Output of a DFT surrogate for materials that may not exist.

## In5Ti (Cmcm)
ML-DFT-r2SCAN results
interband ε2 (1 eV): 62

## Co2As (Amm2)
ML-DFT-r2SCAN results
universal anisotropy index: 0.17

## cubic Bi4Si3O12(110) with a Mn5Si3-type Ti5Si3(10-10) overlayer
ML-r2SCAN+rVV10 results
interface dipole: -0.6 eV

## InYMo2O8 (P-3m1)
ML-r2SCAN+U results
elastic constant (C11): 76 GPa

## Sc3AsO6 (P-1)
ML-r2SCAN shifted to the HSE06 gap results
onset of direct absorption at 10 per μm: 5.2 eV

## PClSe2 (Pna21)
ML-r2SCAN+rVV10 shifted to the HSE06 gap results
refractive index at 589 nm: 2.6

## CaYbS2 (R-3m)
ML-DFT-r2SCAN results
permittivity at 633 nm (ε1): 4

## La32ScPt7 (Immm)
ML-r2SCAN+rVV10 results
rms Fermi velocity: 2.0 ×10⁵ m/s